Estimates for ideal, clean interfaces

Within estimated r2SCAN+rVV10, a Ca4P2O (101) [I4/mmm]/Cs2HgO2 (101) [I4/mmm] stack is found to have a work of separation of 1 J/m².

Within estimated r2SCAN+rVV10, Zr(0001) on HfN(001) (rock salt structure) (remark: this method has passed no lab check, and failed one on pairs that react) is found to have a work of separation of 3.38 J/m².

a CrO2 (110) [P42/mnm]/Hf (0001) [P63/mmc] stack was studied in estimated r2SCAN+rVV10, where its work of separation equals 4.82 J/m².

Within estimated r2SCAN+rVV10, Mg (0001) on top of ScB2 (10−11) (aluminium diboride structure) (remark: this method has passed no lab check, and failed one on pairs that react) is found to have a work of separation of 1.77 J/m².

Within estimated r2SCAN+rVV10, a Ta2Te3 (20-1) [C2/m]/SrMoO4 (101) [I41/a] stack (remark: this method failed a lab check: work of separation) is found to have a work of separation of 0.33 J/m².

Within estimated r2SCAN+rVV10, a Cu6Sn5 (001) [C2/c]/SrCeN2 (10-14) [R-3m] stack (remark: this method failed a lab check: work of separation) is found to have a work of separation of 1.51 J/m².

Within estimated r2SCAN+rVV10, a PtCoO2 (01-12) [R-3m]/MgSiAs2 (001) [I-42d] stack (remark: this method failed a lab check: work of separation) is found to have a work of separation of 2.24 J/m².

Within estimated r2SCAN+rVV10, P63/mmc VP(10-10) on C2/c ZrMo2O8(11-1) (remark: this method failed a lab check: work of separation) is found to have a work of separation of 0.94 J/m².

a VP (10-10) [P63/mmc]/HoTe (100) [Fm-3m] stack was studied in estimated r2SCAN+rVV10, where its work of separation equals 1.39 J/m².

Within estimated r2SCAN+rVV10, a NbB2 (0001) [P6/mmm]/Al4CO4 (110) [Cmc21] stack (remark: this method failed a lab check: work of separation) is found to have a work of separation of 1.51 J/m².

Within estimated r2SCAN+rVV10, a Ta3AlC2 (0001) [P63/mmc]/Ba4Ta2O9 (0001) [P63/m] stack (remark: this method failed a lab check: work of separation) is found to have a work of separation of 0.67 J/m².

Cmc21 Si2N2O(100) on Fm-3m K2Se(111) was studied in estimated r2SCAN+rVV10, where its work of separation equals 0.88 J/m².

an OsP2 (001) [Pnnm]/Zr3GeO8 (101) [I-42m] stack was studied in estimated r2SCAN+rVV10, where its work of separation equals 2.04 J/m².

an Ir2Si (010) [Pnma]/ScGe (010) [Cmcm] stack was studied in estimated r2SCAN+rVV10, where its work of separation equals 3.2 J/m².

Within estimated r2SCAN+rVV10, a Cs2TeBr6 (100) [Fm-3m]/FeS2 (100) [Pa-3] stack is found to have a work of separation of 0.26 J/m².

Within estimated r2SCAN+rVV10, an AgCl (100) [Fm-3m]/KF (100) [Fm-3m] stack is found to have a work of separation of 0.42 J/m².

CuPd (110) on top of PbF2 (110) (fluorite structure) was studied in estimated r2SCAN+rVV10 (remark: this method failed a lab check: a work of adhesion's change between two substrates), where its work of separation equals 0.73 J/m².

Within estimated r2SCAN+rVV10, Fm-3m Au(100) on Fm-3m Pd(111) is found to have a work of separation of 3.04 J/m².

Within estimated r2SCAN+rVV10, a MoP (0001) [P-6m2]/TiAl (101) [P4/mmm] stack is found to have a work of separation of 4.87 J/m².

a Ru2Si (001) [Pnma]/C (0001) [P63/mmc] stack was studied in estimated r2SCAN+rVV10, where its work of separation equals 0.51 J/m².

a Sr2TiO4 (001) [I4/mmm]/Cu2CdSiTe4 (001) [I-42m] stack was studied in estimated r2SCAN+rVV10, where its work of separation equals 0.61 J/m².

a Ti9Se2 (010) [Pbam]/Zr9S2 (001) [I41/amd] stack was studied in estimated r2SCAN+rVV10, where its work of separation equals 2.79 J/m².

Fm-3m NaBr(100) on Fm-3m LiCl(100) was studied in estimated r2SCAN+rVV10, where its work of separation equals 0.2 J/m².

a MoC (10-10) [P-6m2]/Gd2BiO2 (101) [I4/mmm] stack was studied in estimated r2SCAN+rVV10, where its work of separation equals 1.86 J/m².